Formula; Method; ΔE_v (film relative to the substrate) [eV]
ZnGeP2(110) with a SnTe(100) overlayer; ML-r2SCAN+rVV10 with HSE06 band edges; 0.77